Estimated by a model fitted to DFT

Formula, Theory, Remark, Result
P63/mcm Zr5Ge3(10-10) on P4/nmm SrTiN2(001), estimated r²SCAN+rVV10, this method failed a lab check: work of separation, ideal work of separation (W_sep) 1.81 J/m2
P4/mmm FePt(001) deposited on P4/mmm Ba₂Nb₅O₉(001), estimated r²SCAN+rVV10, -, ideal work of separation (W_sep) 1.95 J/m2
I4₁/amd CaCrO₄(110) deposited on Pna2₁ ZnGeN₂(100), estimated r²SCAN+rVV10, -, ideal work of separation (W_sep) 0.92 J/m2
P4/mmm MnGa(001) on P63/mmc Co(0001), estimated r²SCAN+rVV10, -, ideal work of separation (W_sep) 4.56 J/m2
P42/mnm IrO2(100) on P6/mmm ThNi2(0001), estimated r²SCAN+rVV10, -, ideal work of separation (W_sep) 5.34 J/m2
Cmc21 MoP2(010) on Pnma Ni3B(001), estimated r²SCAN+rVV10, -, ideal work of separation (W_sep) 4.23 J/m2
P6₃/mmc Ti₃Al(0001) deposited on Fm3̄m Co₂FeAl(111), estimated r²SCAN+rVV10, -, ideal work of separation (W_sep) 4.77 J/m2
P6/mmm ZrB₂(0001) deposited on Im3̄m K(110), estimated r²SCAN+rVV10, -, ideal work of separation (W_sep) 1.48 J/m2
Pm3̄m CuAu₃(111) deposited on P3̄m1 PtSe₂(0001), estimated r²SCAN+rVV10, -, ideal work of separation (W_sep) 0.95 J/m2
I4₁md NbAs(001) deposited on P6₃/mmc Ti(0001), estimated r²SCAN+rVV10, -, ideal work of separation (W_sep) 4.57 J/m2
Imma BaPbO₃(001) deposited on P3₂21 SiO₂(101̄0), estimated r²SCAN+rVV10, -, ideal work of separation (W_sep) 2.54 J/m2
Al₃Sc(111)/TeO₂(101), estimated r²SCAN+rVV10, this method failed a lab check: a work of adhesion's change between two substrates, separation work 2.15 J/m2
P4₂/n Zr₃Ge(100) deposited on Pnnm CrB₄(101), estimated r²SCAN+rVV10, -, ideal work of separation (W_sep) 3.83 J/m2
Pb(111)/Ca-terminated CaTiO₃(010), estimated r²SCAN+rVV10, this method failed a lab check: a work of adhesion's change between two substrates, separation work 0.45 J/m2
C2/c BiVO₄(010) deposited on I4/mmm CaO₂(001), estimated r²SCAN+rVV10, -, ideal work of separation (W_sep) 0.55 J/m2
Pnma Ir₂Si(001) deposited on Fm3̄m Mg₂Si(110), estimated r²SCAN+rVV10, this method failed a lab check: work of separation, ideal work of separation (W_sep) 3.1 J/m2
Pnma NaMgF₃(010) deposited on P3̄m1 CaI₂(0001), estimated r²SCAN+rVV10, -, ideal work of separation (W_sep) 0.23 J/m2
P3̄1m Ta₂N(0001) deposited on P2₁ Te₂O₅(100), estimated r²SCAN+rVV10, this method failed a lab check: work of separation, ideal work of separation (W_sep) 5.05 J/m2
I41md TaAs(001) on Pna21 MgSiN2(100), estimated r²SCAN+rVV10, this method failed a lab check: work of separation, ideal work of separation (W_sep) 2.48 J/m2
Pm3̄n V₃Sb(111) deposited on P6₃mc AlN(0001)A, estimated r²SCAN+rVV10, this method failed a lab check: work of separation, ideal work of separation (W_sep) 3.71 J/m2
P6₃mc BeO(101̄0) deposited on Fm3̄m CaTe(100), estimated r²SCAN+rVV10, -, ideal work of separation (W_sep) 0.97 J/m2
Fd3̄m TiW(111) [bcc (111)] deposited on P6₃/mmc MnAs(101̄0), estimated r²SCAN+rVV10, -, ideal work of separation (W_sep) 3.23 J/m2
Cmcm Pd₃Te₂(110) deposited on I4/mmm In(101), estimated r²SCAN+rVV10, -, ideal work of separation (W_sep) 1.72 J/m2
Fm3̄m ThGe(100) deposited on F4̄3m DyNiSb(110), estimated r²SCAN+rVV10, this method failed a lab check: work of separation, ideal work of separation (W_sep) 1.85 J/m2
P4/nmm ZrSiSe(001) deposited on Fd3̄m C(100), estimated r²SCAN+rVV10, this method failed a lab check: work of separation, ideal work of separation (W_sep) 1.87 J/m2
Fm3̄m Cu(100) deposited on I4/mmm NbGa₃(112), estimated r²SCAN+rVV10, -, ideal work of separation (W_sep) 2.98 J/m2
P4/mbm Hf₃Si₂(100) deposited on Fm3̄m PaAs(100), estimated r²SCAN+rVV10, -, ideal work of separation (W_sep) 2.25 J/m2
I4/mmm In(101) deposited on I4̄2d ZnSnAs₂(101), estimated r²SCAN+rVV10, this method failed a lab check: work of separation, ideal work of separation (W_sep) 0.86 J/m2
P4₂/mnm Ti₂N(110) deposited on I4/mcm Ni₂B(110), estimated r²SCAN+rVV10, -, ideal work of separation (W_sep) 4.86 J/m2
Cmcm CaAg(111) deposited on P6₄22 TaSi₂(101̄1), estimated r²SCAN+rVV10, -, ideal work of separation (W_sep) 2.01 J/m2
Pm3̄n V₃Sb(100) deposited on Fm3̄m Ca(100), estimated r²SCAN+rVV10, -, ideal work of separation (W_sep) 1.77 J/m2
F4̄3m BP(100) deposited on F4̄3m ScPdSb(100), estimated r²SCAN+rVV10, -, ideal work of separation (W_sep) 2.47 J/m2